Machine-learning estimates for real and hypothetical materials

Calculations on LaLi₂IO₆ (space group R3̄, #148) with ML-r2SCAN meta-GGA yield a CBM effective mass of 1.01 m₀. With ML-r2SCAN meta-GGA, we obtain for In₂Ni₂O₅ (space group P1̄, #2) a CBM effective mass of 0.275 m₀. With ML-r2SCAN meta-GGA, we obtain for AgSc₂LiSe₃S (space group P2₁/m, #11) a CBM effective mass of 0.88 m₀. Calculations on Sr₂Ba₄Te₃O₁₅ (space group P6̄, #174) with ML-r2SCAN+rVV10 yield a CBM effective mass of 0.56 m₀. Calculations on CuLaBaSe₃ (space group C2/c, #15) with ML-r2SCAN meta-GGA yield a CBM effective mass of 0.60 m₀. Calculations on Zn₂MgSrS₄ (space group I4̄2m, #121) with ML-r2SCAN meta-GGA yield a CBM effective mass of 0.271 m₀. Calculations on HoRbBr₄ (space group C2/c, #15) with ML-r2SCAN+rVV10 yield a CBM effective mass of 2.08 m₀. With ML-r2SCAN+U+rVV10, we obtain for Mn7Sb10O18Cl8 (space group P-1) a CBM effective mass of 1.56 m₀. With ML-r2SCAN+U, we obtain for SnV₂O₁₀P₂ (space group Fdd2, #43) a CBM effective mass of 3.6 m₀. Calculations on CaCdMo2O8 (space group Amm2) with ML-r2SCAN meta-GGA yield a CBM effective mass of 2.12 m₀. Calculations on MoPa₃ScLiO₁₂ (space group P1̄, #2) with ML-HSE06 hybrid DFT yield a CBM effective mass of 5.8 m₀. Calculations on Bi₂YO₄Br (space group P4/mmm, #123) with ML-r2SCAN meta-GGA yield a CBM effective mass of 0.274 m₀. With ML-r2SCAN+U, we obtain for LaKO₂ (space group R3̄m, #166) a CBM effective mass of 0.85 m₀. With ML-r2SCAN meta-GGA, we obtain for RhCuCs₂F₆ (space group Fm3̄m, #225) a CBM effective mass of 1.40 m₀. Calculations on Sr5Te8 (space group C2/m) with ML-r2SCAN+rVV10 yield a CBM effective mass of 0.38 m₀. Calculations on La2NbO4 (space group I4/m) with ML-r2SCAN meta-GGA yield a CBM effective mass of 1.57 m₀.